Neural-network predictions for real and hypothetical materials (not first-principles results)

At the ML-r²SCAN level, C15H10CdO6 (space group P2/c) shows a vibrational free energy (600 K) of 127 meV/atom.
At the ML-r2SCAN+rVV10 level, Ba6Pb5Ra4S10Se10 (space group C2/c, No. 15) shows a vibrational free energy (600 K) of -224 meV/atom.
At the ML-r2SCAN+rVV10 level, AuCl6LiRb2 (space group I4/mmm, No. 139) shows a vibrational free energy (600 K) of -203 meV/atom.
At the ML-r²SCAN level, Ag3Se3TaTe (space group R3m, No. 160) shows a vibrational free energy (600 K) of -221 meV/atom.
At the ML-r2SCAN+U level, molybdic anhydride (MoO3) (space group P212121, No. 19) shows a vibrational free energy (600 K) of -33 meV/atom.
At the ML-r²SCAN level, Li2AuSn2 (space group I41/amd) shows a vibrational free energy (600 K) of -176 meV/atom.
At the ML-r2SCAN+U level, CoO11Rb2U3 (space group Cmmm, No. 65) shows a vibrational free energy (600 K) of -96 meV/atom.
According to ML-r2SCAN+U, CaF7RhSr (space group Pnma, No. 62) has a vibrational free energy (600 K) of -94 meV/atom.
At the ML-r²SCAN level, CuSScSe2Sr (space group Cmcm, No. 63) shows a vibrational free energy (600 K) of -166 meV/atom.
At the ML-r²SCAN level, Ca2Pt3O8 (space group R-3m) shows a vibrational free energy (600 K) of -32 meV/atom.
At the ML-r²SCAN level, HfSn2RuO8 (space group P2/c) shows a vibrational free energy (600 K) of -36 meV/atom.
According to ML-r²SCAN, BFeMn3Nb (space group P6/mmm, No. 191) has a vibrational free energy (600 K) of -89 meV/atom.
At the ML-r2SCAN+rVV10 level, Rb2Se3 (space group Pnma, No. 62) shows a vibrational free energy (600 K) of -247 meV/atom.
According to ML-r2SCAN+U, Mg6O8S (space group Fm-3m, No. 225) has a vibrational free energy (600 K) of -3 meV/atom.
At the ML-r²SCAN level, ErHO12P4 (space group P21/c, No. 14) shows a vibrational free energy (600 K) of 21 meV/atom.
According to ML-r²SCAN, CaPbS2 (space group I41/amd, No. 141) has a vibrational free energy (600 K) of -180 meV/atom.
According to ML-r2SCAN+rVV10, Tl2ScSbTe4 (space group P2/m) has a vibrational free energy (600 K) of -267 meV/atom.
According to ML-r2SCAN+rVV10, BiNiSr (space group P63/mmc, No. 194) has a vibrational free energy (600 K) of -227 meV/atom.
According to ML-r²SCAN, CaMg4S5 (space group C2/m, No. 12) has a vibrational free energy (600 K) of -105 meV/atom.
According to ML-r²SCAN, Ba2F6IrO (space group P-1, No. 2) has a vibrational free energy (600 K) of -117 meV/atom.
At the ML-r²SCAN level, spinel magnesium thioaluminate shows a vibrational free energy (600 K) of -78 meV/atom.
At the ML-r²SCAN level, C2HfTh (space group P4/mmm, No. 123) shows a vibrational free energy (600 K) of -95 meV/atom.
According to ML-r²SCAN, MgSnSi2O6 (space group Cmcm) has a vibrational free energy (600 K) of -13 meV/atom.
According to ML-r²SCAN, BeCaFP (space group P4/nmm, No. 129) has a vibrational free energy (600 K) of -63 meV/atom.
According to ML-r2SCAN+U, CoO6Pd2Zr (space group Pmc21, No. 26) has a vibrational free energy (600 K) of -41 meV/atom.
According to ML-r2SCAN+rVV10, SrAl6(SO4)4(OH)12 (space group R-3m) has a vibrational free energy (600 K) of 78 meV/atom.
According to ML-r²SCAN, YCu2 (space group Imma) has a vibrational free energy (600 K) of -190 meV/atom.
According to ML-r²SCAN, CaIr3N (space group Pm-3m, No. 221) has a vibrational free energy (600 K) of -142 meV/atom.
At the ML-r2SCAN+rVV10 level, In2LiS4Tl (space group I-4, No. 82) shows a vibrational free energy (600 K) of -168 meV/atom.
According to ML-r2SCAN+U, Co10O17Sr3 (space group R-3m, No. 166) has a vibrational free energy (600 K) of -35 meV/atom.
At the ML-r2SCAN+rVV10 level, Ag2GeS3SeSr (space group P1, No. 1) shows a vibrational free energy (600 K) of -188 meV/atom.
According to ML-r²SCAN, alpha-dilanthanum trisulfide has a vibrational free energy (600 K) of -151 meV/atom.